Estimated by a model fitted to DFT

We ran estimated r2SCAN+rVV10 on ZrSi₂(010)/HfN(100) and found that its work of separation is 2.8 J/m².